{"formula": "NbPmGe", "sg": "Cmcm", "xc": "ML-r2SCAN meta-GGA", "interband ε2 averaged over 800–2500 nm": 25}
{"formula": "Hf-Fe-Cu compound HfFeCu2", "sg": "P222_1, No. 17", "xc": "ML-r2SCAN meta-GGA", "interband ε2 averaged over 800–2500 nm": 38}
{"formula": "La2MgRh3Sb4 (lanthanum magnesium rhodium antimonide)", "sg": "P-4m2, No. 115", "xc": "ML-r2SCAN meta-GGA", "interband ε2 averaged over 800–2500 nm": 22}
{"formula": "Sr-Cu-Pd compound Sr3Cu4Pd2", "sg": "C2/m, No. 12", "xc": "ML-r2SCAN meta-GGA", "interband ε2 averaged over 800–2500 nm": 17}
{"formula": "Y-Pt-Ga compound Y4PtGa8", "sg": "Pmm2, No. 25", "xc": "ML-r2SCAN meta-GGA", "interband ε2 averaged over 800–2500 nm": 33}
{"formula": "ZnAu2GeTe4", "sg": "I-42m", "xc": "ML-r2SCAN+rVV10", "interband ε2 averaged over 800–2500 nm": 10}
{"formula": "Hf-Cu-Al compound Hf5CuAl4", "sg": "P4/mmm, No. 123", "xc": "ML-r2SCAN meta-GGA", "interband ε2 averaged over 800–2500 nm": 37}
{"formula": "La2MgRh4P3", "sg": "P-4m2", "xc": "ML-r2SCAN meta-GGA", "interband ε2 averaged over 800–2500 nm": 28}
{"formula": "Al2Cu4Pt4Sb", "sg": "Pmmm, No. 47", "xc": "ML-r2SCAN meta-GGA", "interband ε2 averaged over 800–2500 nm": 40}
{"formula": "Ge2Pd6S", "sg": "P-62m, No. 189", "xc": "ML-r2SCAN meta-GGA", "interband ε2 averaged over 800–2500 nm": 33}
{"formula": "Pd-Co-Zr compound Pd2CoZr4", "sg": "I4/mmm, No. 139", "xc": "ML-r2SCAN meta-GGA", "interband ε2 averaged over 800–2500 nm": 41}
{"formula": "Ca2HfVP4 (calcium hafnium vanadium phosphide)", "sg": "P2/m, No. 10", "xc": "ML-r2SCAN meta-GGA", "interband ε2 averaged over 800–2500 nm": 14}
{"formula": "Zr-Zn-Ag compound ZrZn9Ag2", "sg": "R-3, No. 148", "xc": "ML-r2SCAN meta-GGA", "interband ε2 averaged over 800–2500 nm": 48}
{"formula": "CaMn3Sn", "sg": "Cmcm", "xc": "ML-r2SCAN meta-GGA", "interband ε2 averaged over 800–2500 nm": 27}
{"formula": "TbIrSi (terbium iridium silicide)", "sg": "Pnma, No. 62", "xc": "ML-r2SCAN meta-GGA", "interband ε2 averaged over 800–2500 nm": 24}
{"formula": "As2Sc6Se3Zr", "sg": "C2/m, No. 12", "xc": "ML-r2SCAN meta-GGA", "interband ε2 averaged over 800–2500 nm": 23}